ML estimates for real and hypothetical materials

Cr1 P2 Rb1 Se7(201) slab (space group C2, no. 5), from the bulk band edges by ML-r2SCAN+rVV10 => ionization energy 5.41 eV
Ge1 S4 Sn1 Sr1(010) slab (space group P21/m, no. 11), from the bulk band edges by ML-HSE06 => ionization energy 5.96 eV
Cr1 Ga2 Mo1 O6(100) slab (space group C2/c, no. 15), from the bulk band edges by ML-HSE06 => ionization energy 6.95 eV
Mg2GeS4 (space group Pnma), (100) surface, from the bulk band edges by ML-r2SCAN => ionization energy 7.31 eV